Machine-learning estimates, not calculations

ML-r²SCAN+rVV10 gives P4/mmm TiAl(001) on Pa-3 CuS2(110) a separation work of 5.5 J/m².

ML-r²SCAN+rVV10 gives In(101) on AlF3(10−10) (rhombohedral trifluoride structure) (remark: this method failed a lab check: a work of adhesion's change between two substrates) an ideal work of separation (W_sep) of 0.2 J/m².